Surrogate-model predictions

| Compound | Method | Remark | W_sep [J m⁻²] |
|---|---|---|---|
| monoclinic TaSb2 (20-1) with a tetragonal Hf3Si2 (100) overlayer | estimated r²SCAN+rVV10 | - | 2.69 |
| orthorhombic YGe (111) with a cubic Co2FeGa (111) overlayer | estimated r²SCAN+rVV10 | - | 3.29 |
| trigonal CaI2 (0001) with a tetragonal Nb4O5 (201) overlayer | estimated r²SCAN+rVV10 | this method failed a lab check: work of separation | 0.3 |
| TiN (001)/WSi2 (101) interface | estimated r²SCAN+rVV10 | this method has passed no lab check, and failed one on pairs that react | 1.82 |
| cubic Si (110) with a cubic MgS (100) overlayer | estimated r²SCAN+rVV10 | - | 0.7 |
| Fe (110)/β-silicon nitride-type Si3N4 (0001) interface | estimated r²SCAN+rVV10 | this method failed its lab check | 3 |
| monoclinic HfSe3 (001) with a cubic Cu (110) overlayer | estimated r²SCAN+rVV10 | this method failed a lab check: work of separation | 1.32 |
| hexagonal Ta2GaC (0001) with a hexagonal YGa2 (0001) overlayer | estimated r²SCAN+rVV10 | - | 3.9 |